# Values estimated by a neural network (not simulated directly)

With ML-r²SCAN+rVV10, we obtain for Na4SrBr6 (Cmcm) a hole effective mass of 2.51 m_0. Calculations on Ce$_2$PoRu$_3$Br$_6$Cl$_{12}$ (P3c1, #158) with ML-r²SCAN+rVV10 yield a hole effective mass of 12.9 m_0. Calculations on C$_{10}$H$_{12}$BrNO$_3$ (P-1, #2) with ML-r²SCAN+rVV10 yield a hole effective mass of 8.9 m_0. Calculations on CuPbP$_2$S$_6$ (C2, #5) with ML-r²SCAN+rVV10 yield a hole effective mass of 1.95 m_0. With ML-r²SCAN+rVV10, we obtain for C$_6$H$_{16}$CaN$_2$O$_{11}$ (C2/c, #15) a hole effective mass of 10.1 m_0. With ML-HSE06 with spin-orbit coupling where it matters, averaged at 300 K, over all directions, we obtain for HgAl$_2$S$_4$ (Fd-3m, #227) an average hole effective mass (HSE06) of 0.84 m_0. Calculations on Li$_3$OsIn$_3$O$_8$ (R-3m, #166) with ML-r2SCAN meta-GGA yield a hole effective mass of 3.3 m_0. With ML-r2SCAN meta-GGA, we obtain for Na4CuAuP2 (C2/m) a hole effective mass of 0.58 m_0. Calculations on TlBi$_7$Sc$_8$(BO$_3$)$_{16}$ (R-3, #148) with ML-r2SCAN meta-GGA yield a hole effective mass of 2.76 m_0. Calculations on C$_{14}$H$_{10}$N$_4$S$_2$ (P2$_1$/c, #14) with ML-r²SCAN+rVV10 yield a hole effective mass of 5.7 m_0. Calculations on Ca$_3$H$_{18}$Pt$_3$C$_{20}$N$_{14}$ (R-3c, #167) with ML-r²SCAN+rVV10 yield a hole effective mass of 2.60 m_0. Calculations on K2PtCl6-type Rb₂RuCl₆ with ML-r²SCAN+rVV10 yield a hole effective mass of 5.3 m_0. Calculations on CuAlCTe$_4$ (I-4, #82) with ML-r2SCAN meta-GGA yield a hole effective mass of 0.55 m_0. Calculations on Cs4SCl2 (Cmmm) with ML-r²SCAN+rVV10 yield a hole effective mass of 4.6 m_0. With ML-r²SCAN+rVV10, we obtain for K$_2$Th$_2$Se$_5$ (Cmce, #64) a hole effective mass of 0.85 m_0. With ML-r2SCAN meta-GGA, we obtain for Tl2Pt2O7 (Fd-3m) a hole effective mass of 2.22 m_0.